Q: What does ML-r2SCAN+rVV10 give for Fm-3m ScSe(100) on Cmcm Sr3Sn2O7(100) (remark: this method failed a lab check)?
A: The work of separation is 0.91 J/m2.